In place of calculations or measurements, all entries below give a machine-learned model's estimate of what the named method would yield. Some random noise has been added.

In ML-predicted HSE06, the pair stabilization energy (energy saved by combining two neutral defects into a neutral complex) associated with a complex of Mn at an interstitial site and Cr occupying one Ge site at nearest-neighbour separation in SiGe (F-43m) is about 2.6 eV.
For a system consisting of the Na interstitial immediately neighbouring interstitial W in ZnSe, the ML-predicted HSE06 pair stabilization energy (energy saved by combining two neutral defects into a neutral complex) is about 0.5 eV.
The ML-predicted r2SCAN functional places the bulk-to-interface segregation energy for a single Cr interstitial sitting between the GdSi film and the Ge(110) surface (remark: an idealized interface) at about -3.1 eV.
System: one Ag atom in an interstitial position at the interface between YPd3 (relaxed from COD 1522384) and Ge(001) (remark: an idealized interface); functional: ML-predicted r2SCAN; minimum segregation energy (interface minus semiconductor interior, at the most favourable site): -1.30 eV.
For the S interstitial at the amorphous TiZrO4/Ge(001) interface (remark: an idealized interface; a learned potential made the glass), the segregation energy expected from ML-predicted r2SCAN is -1.7 eV.
For a system consisting of Ni(001) on Pd-ended delafossite-type PdCoO2(0001) with O at 0.81 monolayer coverage where the two meet (remark: not checked against measurements), the ML-predicted r2SCAN separation energy per unit area (after relaxation, impurity kept on the side that minimizes the energy) is about 2.6 J/m².
If you need the minimum segregation energy (interface minus semiconductor interior, at the most favourable site) for the Zn interstitial at the CoSi (FeSi type)/Ge(111) interface (remark: an idealized interface), ML-predicted r2SCAN gives -1.85 eV.
